Estimates for ideal, clean interfaces

ML-estimated r²SCAN+rVV10 predicts that NaLuS₂(10-14) [R-3m] on top of Bi₂O₃(10-1) [P2₁/c] has a work of separation of 0.62 J/m².
ML-estimated r²SCAN+rVV10 predicts that LiGa(110) [Fd-3m] on top of CuGaO₂(01-12) [R-3m] (remark: this method failed a lab check: work of separation) has a work of separation of 1.31 J/m².
ML-estimated r²SCAN+rVV10 predicts that IrGe(001) [Pnma] on top of TbZn(100) [Pm-3m] has a work of separation of 3.74 J/m².
ML-estimated r²SCAN+rVV10 predicts that YSi₂(001) [I4₁/amd] on top of Tc(0001) [P6₃/mmc] has a work of separation of 3.97 J/m².
ML-estimated r²SCAN+rVV10 gives MoS₂(0001) [P6₃/mmc] on top of ScVO₄(101) [I4₁/amd] a work of separation of 0.39 J/m².
ML-estimated r²SCAN+rVV10 gives Yb(110) [Fm-3m] on top of PrAlO₃(10-14) [R-3c] (remark: this method failed a lab check: work of separation) a work of separation of 1.42 J/m².
ML-estimated r²SCAN+rVV10 predicts that LuIr₂(100) [Fd-3m] on top of Ti₂O₃(01-12) [R-3c] has a work of separation of 2.95 J/m².
ML-estimated r²SCAN+rVV10 predicts that GeSb₂Te₄(0001) [R-3m] on top of KLaO₂(10-14) [R-3m] has a work of separation of 0.37 J/m².